bilayer FeBiS3 | ML-r2SCAN+rVV10 (remark: this method failed a lab check) | work of adhesion: 0.345 J/m2
double-layer PNiSe4 | ML-r2SCAN+rVV10 (remark: this method failed a lab check) | work of adhesion: 0.291 J/m2
double-layer PbSe2 | ML-r2SCAN+rVV10 (remark: this method failed a lab check) | work of adhesion: 0.336 J/m2
double-layer AuBr | ML-r2SCAN+rVV10 (remark: this method failed a lab check) | work of adhesion: 0.255 J/m2
double-layer Ta2CuTe4 | ML-r2SCAN+rVV10 (remark: this method failed a lab check) | work of adhesion: 0.395 J/m2
double-layer Pt2SbS2 | ML-r2SCAN+rVV10 (remark: this method failed a lab check) | work of adhesion: 0.545 J/m2
double-layer TaPdTe2 | ML-r2SCAN+rVV10 (remark: this method failed a lab check) | work of adhesion: 0.387 J/m2
bilayer CuC2S2O6F6 | ML-r2SCAN+rVV10 (remark: this method failed a lab check) | work of adhesion: 0.162 J/m2
bilayer SnAs2Se4 | ML-r2SCAN+rVV10 (remark: this method failed a lab check) | work of adhesion: 0.329 J/m2
double-layer CaPS3 | ML-r2SCAN+rVV10 (remark: this method failed a lab check) | work of adhesion: 0.203 J/m2
double-layer Mg2Al2Se5 | ML-r2SCAN+rVV10 (remark: this method failed a lab check) | work of adhesion: 0.239 J/m2
double-layer MnAs2Se4 | ML-r2SCAN+rVV10 (remark: this method failed a lab check) | work of adhesion: 0.307 J/m2
double-layer InGeTe3 | ML-r2SCAN+rVV10 (remark: this method failed a lab check) | work of adhesion: 0.264 J/m2
double-layer Na2CdS2O6(H2O)2 | ML-r2SCAN+rVV10 (remark: this method failed a lab check) | work of adhesion: 0.438 J/m2
double-layer NaTaCl6 | ML-r2SCAN+rVV10 (remark: this method failed a lab check) | work of adhesion: 0.217 J/m2
bilayer WTe2 | ML-r2SCAN+rVV10 (remark: this method failed a lab check) | work of adhesion: 0.341 J/m2
double-layer NiGeS3 | ML-r2SCAN+rVV10 (remark: this method failed a lab check) | work of adhesion: 0.281 J/m2
double-layer NiI2 | ML-r2SCAN+rVV10 (remark: this method failed a lab check) | work of adhesion: 0.228 J/m2
double-layer SrCl2O4 | ML-r2SCAN+rVV10 (remark: this method failed a lab check) | work of adhesion: 0.317 J/m2
double-layer Nb2PV4 | ML-r2SCAN+rVV10 (remark: this method failed a lab check) | work of adhesion: 0.410 J/m2
double-layer NiC4N2H8O4 | ML-r2SCAN+rVV10 (remark: this method failed a lab check) | work of adhesion: 0.549 J/m2
double-layer Ni2Ga2Te5 | ML-r2SCAN+rVV10 (remark: this method failed a lab check) | work of adhesion: 0.318 J/m2
double-layer CrCu2Se4 | ML-r2SCAN+rVV10 (remark: this method failed a lab check) | work of adhesion: 0.354 J/m2
double-layer HfSe3 | ML-r2SCAN+rVV10 (remark: this method failed a lab check) | work of adhesion: 0.339 J/m2